Machine-learning estimates, not calculations

According to ML-HSE06, Be on Ca's site next to Na on Ca's site in fluorite CaF2 (remark: shallow levels aren't counted) has a (0/-1) level measured from the valence band maximum of 1.74 eV.
At the surrogate HSE06 level, the complex formed by Cl in an interstitial position and vanadium in an interstitial position in diamond cubic Si (remark: shallow levels aren't counted) shows a (+/0) level relative to the valence band maximum of 0.73 eV.
At the estimated HSE06 level, the C_Ga-Be_i complex in zinc-blende GaAs (F-43m) (remark: shallow levels aren't counted) shows a +1/0 thermodynamic level (from VBM) of 1.08 eV.
According to estimated HSE06, B on Al's site next to a vacancy of Al in sapphire (Al2O3) (remark: shallow levels aren't counted) has a ε(-2/-3) − E_V of 2.33 eV.
According to ML-predicted HSE06, P on the N site next to interstitial H in h-BN (P63/mmc) (remark: shallow levels aren't counted) has a +1/-1 thermodynamic level (from VBM) of 3.16 eV.
According to ML-predicted HSE06, the first-neighbour pair formed by substitutional Re on the In site and La on the In sublattice in bixbyite In2O3 (remark: shallow levels aren't counted) has a (+4/+3) level measured from the valence band maximum of 1.29 eV.
At the estimated HSE06 level, one Ba atom in place of a host Zr atom as a nearest neighbour of the Na interstitial in m-ZrO2 (remark: shallow levels aren't counted) shows a +1/-1 level relative to the VBM of 1.45 eV.
At the ML-HSE06 level, the nearest-neighbour pair of Ca on the Hf sublattice and one N atom in place of a host O atom in HfO2 (Pca21) (remark: shallow levels aren't counted) shows a E(+1/0) − E_VBM of 2.14 eV.
At the surrogate HSE06 level, S on the O sublattice paired with substitutional Ge on the Zn site at nearest-neighbour distance in wurtzite ZnO (remark: shallow levels aren't counted) shows a transition level for +2/+1 relative to the VBM of 2.24 eV.
At the surrogate HSE06 level, a complex of B replacing a Si atom and Be on the Si site in alpha-quartz SiO2 (P3221) (remark: shallow levels aren't counted) shows a transition level above valence band (-2/-3) of 4.97 eV.
According to estimated HSE06, the nearest-neighbour configuration of a single Sc atom replacing Zr and the Al-on-Hf substitution in Hf0.5Zr0.5O2 in hafnia's polar orthorhombic form, with Hf and Zr in alternate (001) planes (remark: shallow levels aren't counted) has a transition level above valence band (+1/0) of 0.53 eV.
At the ML-HSE06 level, chlorine at a tellurium site paired with niobium in place of one zinc atom in zinc-blende ZnTe (remark: shallow levels aren't counted) shows a transition level for 0/-1 relative to the VBM of 2.01 eV.